Properties predicted by machine learning for known or invented materials (not simulated directly).

When amorphous Si35Al27Sc23Y15 oxide is calculated with ML-r²SCAN (remark: a learned potential made the glass), the estimated E$_g$ including tail states is 4.4 eV.
We ran ML-r²SCAN on Cu and Zn on each other's sites in Sc2Mg2Cu2AgZn (P-4m2) (charge: 0) and found that its swap energy ΔE$_{swap}$ for two nearby atoms is -0.1 eV.
When CaCu$_4$Mg$_4$Pd$_4$Sr(100) (I4/mcm) is calculated with ML-RPBE, the nitrogen adsorption energy calculated with the RPBE functional is 0.1 eV.
When Hf$_2$Ni on a Si (111) substrate, with Cl segregation is calculated with ML-r²SCAN, the interfacial energy per unit area (γ$_{int}$) is -0.5 J/m².